Task: estimate the ML-r2SCAN with hybrid band edges result for the amorphous Sc$_{0.9}$Ge$_{0.1}$O$_{1.55}$/In$_2$AsP insulator-semiconductor interface (remark: a learned potential made the glass; this method failed a lab check).
Answer: electron barrier 2.99 eV

Q: What does ML-r²SCAN give for orthorhombic Ra$_5$(BO$_3$)$_3$Br (space group #20)?
A: The static permittivity is 12.3.

Q: What does ML-r2SCAN+rVV10 with HSE06 band edges give for the 1L-WSSe (S side down)/Sb(0001) interface (remark: this method failed a lab check)?
A: The electron barrier is 0.26 eV.

Task: estimate the ML-RPBE result for the (0001) surface of hexagonal Na$_3$Zn$_2$AuO$_3$ (space group #189).
Answer: adsorption energy of C by RPBE 4.37 eV

Q: What does ML-r²SCAN give for BaMg3Pt2 (space group C2/m) (remark: without LO-TO splitting)?
A: The top optical phonon is 277 cm⁻¹.

Task: estimate the ML-r2SCAN+rVV10 result for Ni(111) on HfSi2(101) (C49 structure) (remark: this method failed a lab check).
Answer: work of separation 3.99 J/m²

Q: What does ML-r²SCAN give for tetragonal CaSb$_2$O$_6$ (space group #136)?
A: The hole mass is 2.11 m_e.

Q: What does ML-r²SCAN give for amorphous Si61Ni39 oxynitride with 12% N (remark: a learned potential made the glass)?
A: The static dielectric constant is 6.48.